Machine-learning estimates, not calculations

Q: What does ML-r²SCAN+rVV10 give for Co(0001) on TiO2(001) (brookite structure) (remark: this method failed a lab check: a work of adhesion's change between two substrates)?
A: The ideal work of separation is 1.6 J m⁻².

Task: estimate the ML-r²SCAN+rVV10 result for α-W(110) on a LuMg(110) substrate.
Answer: ideal work of separation 3.6 J m⁻²

Task: estimate the ML-r²SCAN+rVV10 result for Nb5Te4(100) on a TaB(001) substrate.
Answer: ideal work of separation 1.5 J m⁻²

Q: What does ML-r²SCAN+rVV10 give for Th2N2Te(103) on a CsBr(110) substrate?
A: The ideal work of separation is 0.3 J m⁻².